{"formula": "Pd(001)/GeO2(101) (rutile structure) interface", "xc": "ML-r2SCAN+rVV10 with HSE06 band edges", "ΦBn [eV]": 1.02}
{"formula": "InMg16Ba2", "sg": "#160", "xc": "ML-r2SCAN", "B0 [GPa]": 33.8}